Machine-learning estimates, not calculations

estimated HSE06 predicts that a complex of Fe in place of one Si atom and an extra, interstitial Li atom in low quartz (SiO2) has a fixed-charge binding energy for Fe_Si(-1) + Li_i(+1) → Fe_Si–Li_i(0) of 1.31 eV.
ML-estimated HSE06 predicts that Ti on Si's site next to interstitial H in diamond cubic Si (space group Fd-3m) has a binding energy of the complex formed via Ti_Si(0) + H_i(+1) → Ti_Si–H_i(+1) of 0.44 eV.
surrogate HSE06 predicts that Sb occupying one Al site as a nearest neighbour of an empty N lattice site in wurtzite AlN has a complex binding energy for total charge 0 of 2.89 eV.
ML-estimated HSE06 gives the Sc_C-N_i pair in diamond (remark: shallow levels aren't counted) a +2/+1 thermodynamic level (from VBM) of 0.27 eV.
surrogate r2SCAN gives mobile interstitial As carrying total charge +1 in WSe2 (bulk 2H) an energy barrier for diffusion (excluding formation) of 0.99 eV.
surrogate HSE06 gives zinc replacing a gallium atom paired with interstitial oxygen in zinc-blende GaSb (space group F-43m) a neutral-state association energy of 0.02 eV.
ML-estimated r2SCAN gives the 0 state of interstitial C in Si2N2O (space group Cmc21) (orthorhombic) a migration barrier of 1.92 eV.
ML-r2SCAN predicts that antimony hopping via vacancies in Al (space group Fm-3m) (fcc, on Al's site, paired with a vacancy of Al) has a migration energy of 0.86 eV.
ML-HSE06 gives the first-neighbour pair formed by La at a site normally held by Al and the C_i defect in zinc-blende AlAs a binding energy (positive if they attract) (between neutral defects) of 0.45 eV.
surrogate HSE06 gives the Ge_Mg-P_O pair in rock-salt MgO (remark: shallow levels aren't counted) a -1/-2 level, VBM-referenced of 6.45 eV.
estimated r2SCAN predicts that the Br interstitial, q = -1 in ZnSe (zinc-blende) has a hopping barrier for long-range diffusion of 0.79 eV.
surrogate HSE06 predicts that O-site P with an adjacent O vacancy carrying total charge +1 in HfO2 (polar orthorhombic) has a diffusion barrier of 1.7 eV.